Machine-learning estimates, not calculations

Within ML-r2SCAN+rVV10, Im-3m V(111) on Fm-3m Au(110) is found to have a W_sep of 4 J m-2. Within ML-r2SCAN+rVV10, R3c BiFeO3(11-20) on Pnma GdGaO3(001) is found to have a W_sep of 3.26 J m-2. SnTe(110) covered by Cr3Si(110) was studied in ML-r2SCAN+rVV10 (remark: this method failed a lab check: work of separation), where its W_sep equals 3.26 J m-2. Within ML-r2SCAN+rVV10, TiW(100) [bcc (100)] covered by Pt2Ge(10-10) is found to have a W_sep of 5.01 J m-2. Within ML-r2SCAN+rVV10, Bi4Se3(0001) covered by YSi(001) is found to have a W_sep of 1.03 J m-2. Dy(0001) covered by Yb(100) was studied in ML-r2SCAN+rVV10, where its W_sep equals 1.67 J m-2. Within ML-r2SCAN+rVV10, Fm-3m Rh(110) on Fm-3m Al(110) is found to have a W_sep of 5.33 J m-2. Ti2O3(0001) covered by Ta2N(0001) was studied in ML-r2SCAN+rVV10, where its W_sep equals 3.37 J m-2. Pm-3m CoGa(110) on Im-3m Fe(100) was studied in ML-r2SCAN+rVV10, where its W_sep equals 3.82 J m-2. P3112 V6C5(0001) on P63/mmc Os(0001) was studied in ML-r2SCAN+rVV10, where its W_sep equals 5.81 J m-2. Within ML-r2SCAN+rVV10, Fm-3m Au(111) on Im-3m Ra(110) is found to have a W_sep of 2.06 J m-2. Within ML-r2SCAN+rVV10, TbZn(110) covered by LaH2(111) is found to have a W_sep of 1.64 J m-2. Sr3V2O8(0001) covered by CaHI(001) was studied in ML-r2SCAN+rVV10, where its W_sep equals 0.25 J m-2. Al4C3(0001) covered by Ti(0001) was studied in ML-r2SCAN+rVV10 (remark: this method failed a lab check: work of separation), where its W_sep equals 2.33 J m-2. Within ML-r2SCAN+rVV10, P4/mmm NbRu(110) on P63mc InN(10-10) (remark: this method failed a lab check: work of separation) is found to have a W_sep of 3.48 J m-2. ZnGeP2(101) covered by Ti2GaC(0001) was studied in ML-r2SCAN+rVV10 (remark: this method failed a lab check: work of separation), where its W_sep equals 3.3 J m-2. Zn(0001) deposited on YVO4(100) was studied in ML-r2SCAN+rVV10 (remark: this method failed a lab check: a work of adhesion's change between two substrates), where its W_sep equals 0.47 J m-2. Within ML-r2SCAN+rVV10, NiB(010) covered by ZrRh3(111) is found to have a W_sep of 3.76 J m-2. Within ML-r2SCAN+rVV10, Hf2N2S(0001) covered by Ag(100) (remark: this method failed a lab check: work of separation) is found to have a W_sep of 1.2 J m-2. Within ML-r2SCAN+rVV10, Cu(001) deposited on Si-terminated CoSi(111) (remark: this method has passed no lab check, and failed one on pairs that react) is found to have a W_sep of 3.31 J m-2. CuAl2(110) covered by Cu2SnTe3(010) was studied in ML-r2SCAN+rVV10, where its W_sep equals 0.95 J m-2. Co(0001) on Ta3N5(110) (pseudobrookite structure) was studied in ML-r2SCAN+rVV10 (remark: this method failed its lab check), where its W_sep equals 2.23 J m-2. Within ML-r2SCAN+rVV10, CsICl2(01-12) covered by GaAs(110) is found to have a W_sep of 0.37 J m-2. Within ML-r2SCAN+rVV10, Cu(100) covered by Ru4Si3(001) is found to have a W_sep of 3.48 J m-2. Within ML-r2SCAN+rVV10, Pb(111) covered by Mo5Si3(101) is found to have a W_sep of 2.05 J m-2. Within ML-r2SCAN+rVV10, Fm-3m Cu(110) on I4/mcm Ni2B(211) is found to have a W_sep of 3.57 J m-2. Within ML-r2SCAN+rVV10, InTaO4(010) covered by GdAlO3(100) is found to have a W_sep of 1.82 J m-2. Within ML-r2SCAN+rVV10, Pb(111) covered by HoTe(100) is found to have a W_sep of 0.82 J m-2. Within ML-r2SCAN+rVV10, SrMg(100) covered by NbO(100) is found to have a W_sep of 2.48 J m-2. RuAl2(001) covered by NiAl(111) was studied in ML-r2SCAN+rVV10 (remark: this method failed a lab check: work of separation), where its W_sep equals 3.4 J m-2. R-3m PdCoO2(01-12) on Fmmm Rb2P3(111) was studied in ML-r2SCAN+rVV10 (remark: this method failed a lab check: work of separation), where its W_sep equals 0.85 J m-2. Pnnm CrB4(101) on I41md NbP(001) was studied in ML-r2SCAN+rVV10, where its W_sep equals 4.56 J m-2.